Formula & Space group & Case & Method & Result \\
\hline
IrMoO4 & Cmcm & - & ML-r2SCAN+U shifted to the HSE06 gap & birefringence at 589 nm 0.79 \\
ThRhGa & P-62m & - & ML-r2SCAN & mean sound speed 2.23 km/s \\
KTlZrS3 & Pnnm & at T = 300 K & ML-r2SCAN+rVV10 & median lifetime (heat carriers) 1.88 ps \\
Sr3CaNb2N6 & P-3m1 & - & ML-r2SCAN shifted to the HSE06 gap & direct absorption at 589 nm 0.2 per μm \\
Al(111) covered by Re(0001) & - & - & ML-r2SCAN+rVV10 & contact potential 0.93 eV \\
PuMg2Sb2 & P-3m1 & - & ML-r2SCAN+rVV10 & universal anisotropy index 0.41 \\
K14Ca7F54 & P-31m & - & ML-r2SCAN+U & Young's modulus 34.2 GPa \\
LaGaFe2Ge & Cmcm & - & ML-r2SCAN & vibrational free energy (1000 K) -407 meV/atom \\
Y2ZnNiO6 & R-3 & - & ML-r2SCAN+U & vibrational free energy (200 K) 53.1 meV/atom \\
Na4WH6 & R-3c & - & ML-r2SCAN + SOC & valence spin splitting 0.00 meV \\
Al0.25Ga0.75As0.5P0.5/InGaP (In content 50%) interface on a (001) GaP substrate & - & - & ML-HSE06 + SOC & estimated second layer's gap 1.80 eV \\
Y3Rh9Si2Sb3 & P-62m & - & ML-r2SCAN & interband ε2 (1 eV) 28.2 \\